Machine-learning estimates, not calculations

Within estimated HSE06, Nb on Ge's site next to interstitial vanadium (V, which isn't a vacancy) in rutile GeO2 [P42/mnm] (remark: shallow levels aren't counted) is found to have an ε(+3/+2) − E<sub>v</sub> of 2.27 eV.
Within estimated HSE06, the As<sub>O</sub>-Li<sub>i</sub> associate in cubic In<sub>2</sub>O<sub>3</sub> is found to have a pair binding energy (> 0 is attractive) for As<sub>O</sub>′ + Li<sub>i</sub><sup>•</sup> ⇌ (As<sub>O</sub>–Li<sub>i</sub>)<sup>×</sup> of 0.62 eV.
The B<sub>In</sub>-W<sub>In</sub> associate in InGaZnO<sub>4</sub> [P2/m] (chemically ordered alloy) was studied in ML-HSE06 (remark: shallow levels aren't counted), where its ε(+2/+1) − E<sub>v</sub> equals 2.75 eV.
Within estimated HSE06, the Ag<sub>Hf</sub>-Ca<sub>Hf</sub> associate in monoclinic HfO<sub>2</sub> [P2<sub>1</sub>/c] is found to have a pair binding energy (> 0 is attractive) for Fermi level at the host's own trapped hole's level of 0.53 eV.